Estimates for ideal, clean interfaces

Formula  Theory  Remark  Work of separation W_sep [J/m^2]
Immm Nb3B4(101) on P63/mmc Zr(10-11)  ML-r²SCAN+rVV10  -  4.66
Pnma Co2Si(101) on P63/mmc Cr2AlC(0001)  ML-r²SCAN+rVV10  -  5.39
film of MgPd(110) on CuInTe2(001)  ML-r²SCAN+rVV10  this method failed a lab check: work of separation  1.62
P63/mmc Ti(0001) on I-42d CuInS2(110)  ML-r²SCAN+rVV10  this method failed a lab check: work of separation  2.99